Every entry in this file is a machine-learned estimate of what the listed functional would return, not a calculated or measured result. Some random noise has been added.

At the ML-estimated HSE06 level, the association energy (energy released on pairing, with all species neutral) for the first-neighbour pair formed by the Mo_Si substitutional defect and Ta on the Si sublattice in silicon is 3.19 eV.
Based on ML-estimated HSE06, the vacancy-dopant cluster binding energy (amount by which the neutral cluster lies below all its isolated neutral parts) for the dopant-decorated vacancy SbSnV in Ge (Fd-3m) is estimated at 2.3 eV.
When an extra Pt atom between lattice sites adjacent to substitutional Li on the Ge site in Ge (Fd-3m) is treated with ML-estimated HSE06, the binding energy (neutral pair relative to its separate neutral parts, positive if bound) is 3.0 eV.
In ML-estimated HSE06, the neutral-pair binding energy associated with substitutional W on the Si site with substitutional Mn on the Si site as its nearest neighbour in SiGe, ordered as zinc blende (the real alloy is random) is about 0.6 eV.
What does ML-estimated HSE06 give for the interstitial trapping energy (energy before capture minus energy after, neutral charge states throughout) of the Pd_i defect added to the P3V cluster in Ge (Fd-3m)? 3.6 eV.
In ML-estimated HSE06, the overall cluster binding energy (all species neutral, positive when more stable than the fully separated parts) associated with the vacancy-dopant cluster SnBe2V in germanium is 1.9 eV.
Property: binding energy (separated minus paired, all defects neutral); system: interstitial S and the As_Ge substitutional defect in adjacent positions in the SiGe, ordered as zinc blende (the real alloy is random) lattice; ML-estimated HSE06 value: 0.9 eV.
For the attachment energy (one extra neutral interstitial joining a neutral cluster, positive if bound) for one F atom in an interstitial position bound to a vacancy decorated with four Al on adjacent substitutional sites in Ge, the ML-estimated HSE06 value is 2.9 eV.
As for Ba substituting for Si as a nearest neighbour of a single N interstitial in SiGe, ordered as zinc blende (the real alloy is random), the pair binding energy (neutral charge states, negative if unbound) with ML-estimated HSE06 comes out at 1.5 eV.
The ML-estimated HSE06 defect-defect binding energy for the nearest-neighbour pair of the Ca_Ge substitutional defect and the W_i defect in germanium (remark: all defects neutral) is 2.15 eV.
Within the ML-estimated HSE06 approximation, the pairwise binding energy for a single Se atom replacing Ge immediately neighbouring substitutional F in Ge (remark: all defects neutral) takes the value 1.85 eV.
Question: For the 1NN complex of the Na_i defect with Cd on a host lattice site in Ge, what is the neutral-state binding energy in ML-estimated HSE06? Answer: 1.3 eV.
In the ML-estimated HSE06 description of the Ca_Ge substitutional defect and interstitial O side by side in germanium, the binding energy (energy released when two neutral defects form a neutral pair) is about 1.6 eV.
At the ML-estimated HSE06 level, the pair binding energy (neutral charge states, negative if unbound) for a pair of adjacent defects in Ge (Fd-3m) comprising a single vanadium interstitial and an interstitial N atom is 2.8 eV.
ML-estimated HSE06 predicts the total binding energy (neutral cluster relative to all its separate neutral parts, positive if bound) for a vacant site bordered by two Sb and one C in substitutional positions in Si (Fd-3m) to be 3.8 eV.
Result for an interstitial Fe atom paired with the Al interstitial at nearest-neighbour distance in SiGe, ordered as zinc blende (the real alloy is random), ML-estimated HSE06 level, neutral-state binding energy: 1.7 eV.
If you need the pairing energy (isolated neutral defects minus neutral pair, positive if bound) for Hf on the Ge sublattice and Se occupying one Ge site on neighbouring sites in SiGe (F-43m), ML-estimated HSE06 gives 0.6 eV.
